Approximate values: calculated results with some random noise added.

The metastable charge-state transition level (+/0) under the CBM for In(Sn)–N(O) in rutile SnO2 (P42/mnm), according to approximate HSE06, is about 0.89 eV.
For Mg on Ti's site next to interstitial H in tetragonal SrTiO3 (I4/mcm) (remark: sensitive to the host's soft mode; the perfect host can distort, which the reference lacks; the host may rearrange around Mg_Ti(0)), we find the approximate HSE06 association energy (positive means attraction) for neutral pair from neutral constituents to be about 2.69 eV.
Note on Cd in hcp Co at 400 K: grain boundary segregation energy for the lowest-energy site with approximate r2SCAN is -0.77 eV.
For a system consisting of the Ba2ZrO4(001)/yttrium pyrogermanate (001) interface, the approximate r²SCAN+rVV10 with HSE06 band edges valence band lineup (Ba2ZrO4 measured from Y2Ge2O7) is about 1.6 eV.
[approximate r²SCAN with HSE06 band edges] The Schottky barrier height for holes for the yttrium arsenide/zinc oxide (0001) interface (remark: this method failed its lab check) is about 3.00 eV.
The approximate HSE06 value of the association energy (positive means attraction) for Fermi energy at the conduction band edge for P(Si)–S(C) in 4H-SiC is 1.22 eV.
The predicted ideal work of separation (W_sep) for Ag2BaSnSe4(010) on top of RbNdS2(0001), using approximate r²SCAN+rVV10, is about 0.07 J/m².
[approximate r2SCAN] The free energy of grain boundary segregation for O solute in Ru at 400 K is about -1.47 eV.
Using approximate r2SCAN, we find that the diffusivity activation energy E_A for Al migration by the vacancy mechanism in W (Im-3m, bcc, on W's site, paired with a vacancy of W) is about 5.3 eV.
Result for β-(In0.25Ga0.75)2O3/β-Al0.25In0.5Ga1.25O3, pseudomorphic on β-Al0.25In0.5Ga1.25O3(010) (remark: this method failed a lab check: barrier for holes), approximate dielectric-dependent hybrid with spin–orbit coupling level, valence band lineup (β-In0.5Ga1.5O3 measured from β-Al0.25In0.5Ga1.25O3): -0.06 eV.
Checked the approximate HSE06 charge-state transition level (+/0) referenced to the VBM for Si(Hf)–W(Hf) in ZrHfO4 (Pc, ordered alloy) and got 3.53 eV.
The approximate r2SCAN result for the charge-state transition level (+/3−) referenced to the VBM of F on O's site next to a vacancy of Ti in tetragonal SrTiO3 (I4/mcm) (remark: sensitive to the host's soft mode; the perfect host can distort, which the reference lacks; the host may rearrange around F_O–v_Ti(+1); F_O–v_Ti can rearrange into a lower defect) is 0.92 eV.
